Rough figures, taken from calculations and perturbed at random

According to approximate HSE06, the F_O-V_Al pair in θ-Al2O3 (remark: v_Al(+2) can rearrange into a lower defect; the host may rearrange around v_Al(+2)) has a binding energy for E_F pinned at the valence band's top of 0.14 eV.
At the approximate HSE06 level, C on N's site next to a vacancy of B in bulk hexagonal BN (remark: C_N–v_B(-3) may not be converged; C_N–v_B can rearrange into a lower defect; v_B can rearrange into a lower defect) shows a defect-pair binding energy for C_N(-1) + v_B(-2) → C_N–v_B(-3) of -0.69 eV.
According to approximate HSE06, Nb substituting for Hf and interstitial O on neighbouring sites in monoclinic HfO2 has a binding energy (positive if they attract) (Nb_Hf(+1) + O_i(-2) → Nb_Hf–O_i(-1)) of 0.76 eV.
At the approximate HSE06 level, the V_C-V_C pair in C (Fd-3m) shows a binding energy with pair and constituents neutral of 3.62 eV.
According to approximate HSE06, the Ga_Si-Ga_Si pair in zinc-blende SiGe (F-43m) (an ordered alloy) has a binding energy when E_F lies at the conduction band's bottom of -0.11 eV.
According to approximate HSE06, substitutional Si on the Y site next to Ge occupying one Y site in bixbyite Y2O3 has an energy released by the reaction Ge_Y(-1) + Si_Y(+1) → Ge_Y–Si_Y(0) of 1.12 eV.
At the approximate HSE06 level, a single Zr atom replacing In in the first coordination shell of the Si-on-In substitution in bixbyite In2O3 shows a binding energy (positive if they attract) (Fermi level at the host's own trapped hole's level) of -0.07 eV.
According to approximate HSE06, Be on the Ga site paired with substitutional Zr on the Ga sublattice in β-Ga2O3 (C2/m) has a pair binding energy at total charge +1 of 0.13 eV.
According to approximate HSE06, a nearest-neighbor pair of a missing Cd atom and I replacing a Te atom in zinc-blende CdTe has a complex binding energy, I_Te(+1) + v_Cd(0) → I_Te–v_Cd(+1) of 0.46 eV.
According to approximate HSE06, the 1NN complex of N on the O sublattice with F occupying one O site in argutite (GeO2) (remark: F_O–N_O(+6) may not be converged; the host may rearrange around F_O–N_O(+6); N_O(+5) can rearrange into a lower defect; N_O(+5) may not be converged; the host may rearrange around N_O(+5)) has a binding energy for E_F pinned at the valence band's top of -0.88 eV.
At the approximate HSE06 level, a single Ga atom replacing Zn with substitutional N on the O site as its nearest neighbour in InGaZnO4 (P2/m) (an ordered alloy) shows a pair binding energy for a Fermi level at mid-gap of -0.06 eV.
According to approximate HSE06, the Si_Ga-V_Ga complex in zinc-blende GaP (remark: Si_Ga–v_Ga can rearrange into a lower defect; v_Ga can rearrange into a lower defect) has a binding energy (positive if they attract) (Si_Ga(+1) + v_Ga(-2) → Si_Ga–v_Ga(-1)) of 1.09 eV.
At the approximate HSE06 level, Si on Al's site next to interstitial N in 2H-AlN shows a binding energy associated with Si_Al(+1) + N_i(+1) → Si_Al–N_i(+2) of -0.54 eV.
According to approximate HSE06, nitrogen on the oxygen site beside a F_O substitution in litharge-type SnO has a Fermi-level-dependent binding energy at the valence band's top of 0 eV.
At the approximate HSE06 level, C on Si's site next to Pt on Si's site in c-Si shows a neutral-state association energy of 0.23 eV.
According to approximate HSE06, the nearest-neighbour pair of the N-on-O substitution and a vacancy left by a missing O atom in orthorhombic Si2N2O has a complex binding energy, N_O(-1) + v_O(0) → N_O–v_O(-1) of 0.12 eV.